Neural-network predictions for real and hypothetical materials

We ran ML-r²SCAN+U+rVV10 on tetragonal RaNi₃Te₄ (space group No. 140) and found that its predicted band gap Eg is 0.00 eV.
We ran ML-DFT-r2SCAN on the (110) facet of orthorhombic MgErAlO₄ (space group No. 63) (remark: 4f levels left out) and found that its E_vac − E_VBM is 5.69 eV.